Surrogate-model predictions

Task: estimate the ML-hybrid DFT (HSE06) result for a pair made of vanadium in an interstitial position and Hf-site Ca in monoclinic HfO2 (space group P21/c).
Answer: binding energy (positive if they attract) (Ca_Hf(-2) + vanadium_i(+3) → Ca_Hf–vanadium_i(+1)) 2.02 eV

Task: estimate the surrogate hybrid DFT (HSE06) result for Se on P's site next to interstitial C in zinc-blende GaP (space group F-43m).
Answer: binding energy (positive if they attract) (between neutral defects) 1.45 eV

Q: What does ML-hybrid DFT (HSE06) give for the Li_i–H_i pair in diamond cubic Si (space group Fd-3m)?
A: The binding energy (positive if they attract) (H_i(+1) + Li_i(+1) → H_i–Li_i(+2)) is -0.31 eV.

Task: estimate the ML-estimated hybrid DFT (HSE06) result for In on Hf's site next to a vacancy of O in HfZrO4 (space group Pc) (an ordered alloy).
Answer: binding energy (positive if they attract) (In_Hf(-1) + v_O(-1) → In_Hf–v_O(-2)) 0.92 eV

Q: What does ML-predicted hybrid DFT (HSE06) give for the Na_i–Mg_B pair in hexagonal BN?
A: The binding energy (positive if they attract) (Fermi level at the conduction band's bottom) is 1.29 eV.

Task: estimate the surrogate hybrid DFT (HSE06) result for the Cu_i–In_Ga pair in hexagonal GaN.
Answer: binding energy (positive if they attract) (Fermi level at the valence band's top) 0.04 eV

Task: estimate the ML-predicted hybrid DFT (HSE06) result for the F_O–C_O pair in tetragonal SrTiO3 (space group I4/mcm).
Answer: binding energy (positive if they attract) (Fermi level at mid-gap) -0.26 eV

Q: What does ML-predicted hybrid DFT (HSE06) give for the B_In–As_In pair in zinc-blende InP (space group F-43m)?
A: The binding energy (positive if they attract) (between neutral defects) is 0.13 eV.

Q: What does estimated hybrid DFT (HSE06) give for the Na_i–Ta_Ti pair in anatase TiO2?
A: The binding energy (positive if they attract) (Ta_Ti(+1) + Na_i(+1) → Ta_Ti–Na_i(+2)) is -0.14 eV.

Q: What does surrogate hybrid DFT (HSE06) give for the Nb_Ga–Hf_Ga pair in beta-Ga2O3 (space group C2/m)?
A: The binding energy (positive if they attract) (Hf_Ga(+1) + Nb_Ga(0) → Hf_Ga–Nb_Ga(+1)) is 0.14 eV.

Task: estimate the surrogate hybrid DFT (HSE06) result for the Be_i–Se_O pair in baddeleyite (ZrO2).
Answer: binding energy (positive if they attract) (Se_O(+2) + Be_i(+2) → Se_O–Be_i(+4)) -0.41 eV

Task: estimate the ML-hybrid DFT (HSE06) result for the Te_C–Si_C pair in 4H-SiC.
Answer: binding energy (positive if they attract) (Fermi level at the conduction band's bottom) 0.03 eV